A fitted model's guesses for materials that may not exist.

CaAs2O6(10-11) surface [P-31m] / ML-r2SCAN / ionisation energy 7.39 eV